Estimates, from a fitted model

Columns: ML-estimated mean atomic volume [Å³/atom]; ML-estimated thermal conductivity [W/(m K)]; ML-estimated melting point [K]
CaAuHO3 is 12.1 2.66 1209
YbFe15Si3B12 is 9.4 12.3 1812
Tm2Si2Co is 18.1 2.93 1845
C24H18As6 is 12.9 5.3 451
KIBr2 (space group P21/c) is 37 0.53 484
Cl3CuNa2O2Pb2 is 21 0.70 853
Gd2Mg3Cu9P7 (gadolinium magnesium copper phosphide) is 15.4 4.62 1438
Ag6InAs3 (silver indium arsenide) is 19.2 9.5 895
Rb2ZrGe2O7 is 15.5 2.13 1609
BaPb2C2N2O6 is 15.1 1.07 1035
Ca6Ga2S10 is 23 1.66 1485
Sc2Cl2N3 is 17.4 4.78 1145
MgRu2 is 15.3 19.0 1718
K2LiFeO3 (potassium lithium iron oxide) is 14.8 2.02 1184
BaTeSi (space group P63/mmc) is 33 1.41 1550
Sr2Cu2.95Cd0.05O5 (strontium copper cadmium oxide) (space group Cmmm, #65) is 13.3 3.97 1543
Li3Al3Si5H6O19 is 10.8 3.03 1162
NaKFePO4F (space group Pnma) is 13.1 1.86 1173
K2.8Rb0.2SiF7 is 15.3 1.07 901
MnYSi4N7 is 11.2 6.3 2022
Ga11SiH15C4Br6 is 16.8 1.87 493
YTeNbBi2O9 is 14.3 0.91 1384
RbSnBr3 (rubidium tin tribromide) (space group Pm-3m, #221) is 38 0.75 691
ordered Rb1.5Na0.5IO4 is 18.0 0.94 903